Estimates for ideal, clean interfaces

Im-3m Na(100) on top of R-3m B6P(0001) | ML-estimated r2SCAN+rVV10 (remark: this method failed a lab check: work of separation) | work of separation 1.36 J/m²
Pm-3m NbIr3(100) on top of P-3m1 CaI2(0001) | ML-estimated r2SCAN+rVV10 (remark: this method failed a lab check: work of separation) | work of separation 0.53 J/m²
Im-3m K(111) on top of Pm-3m TiTc(100) | ML-estimated r2SCAN+rVV10 | work of separation 1.08 J/m²
Fm-3m Pb(110) on C2/c BiVO4(010) | ML-estimated r2SCAN+rVV10 (remark: this method failed a lab check: work of separation) | work of separation 0.62 J/m²
P-3m1 Ta2C(0001) on top of Pnnm CuSe2(010) | ML-estimated r2SCAN+rVV10 | work of separation 3.62 J/m²
P6_3/mmc La(0001) on top of Fd-3m C(100) | ML-estimated r2SCAN+rVV10 (remark: this method failed a lab check: work of separation) | work of separation 5.18 J/m²
I4/mmm TiGa3(101) on top of Fm-3m SrF2(110) | ML-estimated r2SCAN+rVV10 (remark: this method failed a lab check: work of separation) | work of separation 0.38 J/m²
I4/mmm TiAl3(001) on top of Fm-3m InTe(100) | ML-estimated r2SCAN+rVV10 | work of separation 1.74 J/m²
Fm-3m YSe(100) on F-43m TiNiSn(100) | ML-estimated r2SCAN+rVV10 (remark: this method failed a lab check: work of separation) | work of separation 2 J/m²
Im-3m Fe(110) on top of P4/mbm Nb3Si2(100) | ML-estimated r2SCAN+rVV10 | work of separation 4.36 J/m²
Fm-3m ErAs(100) on top of I4_1md TaP(101) | ML-estimated r2SCAN+rVV10 | work of separation 1.74 J/m²
Cmc21 K2Se3(110) on R-3 ScCl3(0001) | ML-estimated r2SCAN+rVV10 | work of separation 0.17 J/m²